Estimates, from a fitted model

For each compound: ML-estimated elastic modulus [GPa]; ML-estimated shear modulus μ [GPa]
Y0.1Lu0.9PO4: 175 69
Ta0.5292Br0.0108Fe0.3Al0.16: 244 91
Ca3Bi2: 48.8 20.0
Ta0.33Fe0.3082Ni0.0268Al0.335: 248 95
Ba2Sb7Co12: 124 47.9
Mo6Al7: 263 104
Mn2.4Co1.6: 201 79
hexagonal TiY2 (P63/mmc, #194): 66 25.8
Dy2Si2Te7: 39.7 15.4
Cu2Tl3Ca4: 51 20.1
LaYSe2O: 90 35.4
Cr2SnC: 164 64
CdTi4H4N10: 136 52
InLi2: 47.0 19.9
Pt5S0.09Al2.91: 196 72
Ru7C3 (Pbca): 310 118
Sr5Ag3P6: 86 34.6
Co0.1W0.9: 377 144
Ca0.92Pt4Sb3.12Ge8.88: 91 33.6
Nb0.39Co2.61: 230 85
orthorhombic Ba0.67K0.33Fe2As2 (Fmmm, #69): 88 35.4
Sn6Ti6Y: 159 63
orthorhombic ZnSrSiS4 (Fddd, #70): 60 23.8
hexagonal Rh0.1Ir0.9 (P63/mmc, #194): 510 211
Fe2Tb2Si2C: 188 75
Al3P: 106 42.4
La0.22Gd2.78NbO7: 179 72
OsC2: 491 212
Au3C: 81 29.4
Ce7Au4.69Ge3.31In6: 92 34.4
Zn2Li2BaGe2: 71 30.3
Ta2.26Ti5.74O0.02: 75 27.7